Estimated by a model fitted to DFT

c-BAs, complex of one S atom in place of a host As atom and F substituting for As at nearest-neighbour separation; ML-HSE06; binding energy of the complex formed via F_As(-1) + S_As(+1) → F_As–S_As(0) 1.22 eV
α-SnO (P4/nmm), P in place of one Sn atom paired with a Na_i interstitial; ML-estimated HSE06; binding energy with the Fermi level at the valence band's top -0.35 eV
HfZrO4 (Pc), Br in place of one O atom beside B replacing a Zr atom, an ordered alloy; surrogate HSE06; binding energy for all-neutral constituents 5.85 eV
zinc-blende InP, substitutional S on the P sublattice beside Be replacing an In atom; ML-predicted HSE06; binding energy associated with Be_In(-1) + S_P(+1) → Be_In–S_P(0) 0.43 eV
wurtzite BeO, vacancy of Be next to interstitial N; estimated HSE06; pair binding energy (v_Be(-2) + N_i(-3) → v_Be–N_i(-5)) -1.58 eV
bulk 2H-WS2, In_W-La_W pair; estimated HSE06; equilibrium binding energy at mid-gap 0.03 eV
rutile TiO2 (P42/mnm), Nb on Ti's site next to Te on O's site; ML-estimated HSE06; binding energy (positive if they attract) (Nb_Ti(+1) + Te_O(+2) → Nb_Ti–Te_O(+3)) -0.02 eV
2H-WSe2, Ga on W's site next to a vacancy of W; ML-predicted HSE06; energy released by the reaction Ga_W(0) + v_W(0) → Ga_W–v_W(0) 1.14 eV
cubic Sc2O3 (Ia-3), Co interstitial beside Mg replacing a Sc atom; surrogate HSE06; binding energy (positive if they attract) (Fermi level at mid-gap) 0.92 eV
baddeleyite (ZrO2), Al_Zr-Se_O pair; ML-estimated HSE06; energy released by the reaction Al_Zr(-1) + Se_O(+4) → Al_Zr–Se_O(+3) 2.91 eV
α-quartz SiO2, nearest-neighbor pair of a Li interstitial and P on the O site; surrogate HSE06; binding energy (positive if they attract) (Fermi level at mid-gap) 1.3 eV
α-Al2O3, Ge_Al substitutional defect paired with Cl substituting for O at nearest-neighbour distance; ML-predicted HSE06; binding energy for Cl_O(+1) + Ge_Al(-2) → Cl_O–Ge_Al(-1) 1.74 eV
orthorhombic Si2N2O, H interstitial beside substitutional Lu on the Si sublattice; ML-predicted HSE06; binding energy of the complex formed via Lu_Si(0) + H_i(+1) → Lu_Si–H_i(+1) 1.01 eV
wurtzite AlN (P63mc), Fe on Al's site next to O on N's site; ML-estimated HSE06; binding energy (positive if they attract) (Fe_Al(-1) + O_N(-1) → Fe_Al–O_N(-2)) 0.65 eV
crystalline InGaZnO4, with Ga and Zn ordered in rows, Na occupying one Ga site as a nearest neighbour of the Ga monovacancy; ML-estimated HSE06; binding energy of the complex formed via Na_Ga(-1) + v_Ga(0) → Na_Ga–v_Ga(-1) 1.47 eV
cuprite (Cu2O), Ca on Cu's site next to P on O's site; estimated HSE06; reaction energy gain for Ca_Cu(+1) + P_O(-1) → Ca_Cu–P_O(0) 0.66 eV
wurtzite GaN (P63mc), nearest-neighbour pair of Y substituting for Ga and an extra H atom between lattice sites; ML-predicted HSE06; binding energy evaluated at the conduction band's bottom 0.55 eV
zinc-blende ZnS, interstitial Zn atom with one O atom in place of a host S atom as its nearest neighbour; ML-predicted HSE06; energy lowering upon pairing, O_S(0) + Zn_i(0) → O_S–Zn_i(0) 0.73 eV
monoclinic Ga2O3, complex of Y in place of one Ga atom and a F_i interstitial; estimated HSE06; binding energy for E_F pinned at the conduction band's bottom 0.76 eV
silicon, complex of beryllium replacing a silicon atom and an iron interstitial; ML-estimated HSE06; stabilization energy of the pair in Be_Si(-2) + Fe_i(+1) + h⁺ → Be_Si–Fe_i(0) 1.56 eV
zinc-blende SiGe (F-43m), As-on-Ge substitution in the first coordination shell of P on the Si sublattice, an ordered alloy; estimated HSE06; fixed-charge binding energy for As_Ge(+1) + P_Si(+1) + 2 e⁻ → As_Ge–P_Si(0) 0.44 eV
monoclinic HfO2, Fe_Hf substitution paired with Ti replacing a Hf atom; estimated HSE06; binding energy (Fermi level at the conduction band's bottom) -0.69 eV
zinc-blende AlAs, nearest-neighbour configuration of a single Na interstitial and C substituting for As; ML-HSE06; binding energy of the neutral pair 2.49 eV
zinc-blende GaAs, Hf occupying one Ga site and Be at a site normally held by Ga side by side; estimated HSE06; binding energy associated with Be_Ga(-1) + Hf_Ga(+1) → Be_Ga–Hf_Ga(0) 0.32 eV